These calculated values have been blurred a little, so none is exact

[approximate HSE06] GaSb-I, substitutional Zn on the Ga site with the Te_Sb substitutional defect as its nearest neighbour: binding energy (positive if they attract) (Te_Sb(+1) + Zn_Ga(-1) → Te_Sb–Zn_Ga(0)) = 0.6 eV
[approximate HSE06] rhombohedral perovskite LaAlO3, Mg on Al's site next to N on O's site: binding energy evaluated at the conduction band's bottom = -0.51 eV
[approximate HSE06] quartz (SiO2) [P3221], magnesium at a silicon site paired with a potassium interstitial: binding energy of the pair in charge state 0 = 1.59 eV
[approximate HSE06] monoclinic HfO2, W_Hf-Y_Hf complex (remark: the host may rearrange around Y_Hf(+1)): Fermi-level-dependent binding energy at the host's own trapped hole's level = 0.04 eV